Approximate values from a learned model for known or invented materials (not calculations).

La2Sb3 (R-3m, rhombohedral) by ML-r²SCAN → second-order elastic constant C11 90 GPa
RaCo2(PO4)2 (R-3), at 300 K by ML-r2SCAN+U → four-phonon scattering as a percentage of all scattering of heat-carrying phonons 9